Predictions of a model fitted to DFT for materials that may not exist (not simulated directly):

[ML-r²SCAN+rVV10 shifted to the HSE06 gap] Cu2Ga3S7Se3Y5 in #14: refractive index nc at 589 nm = 3.2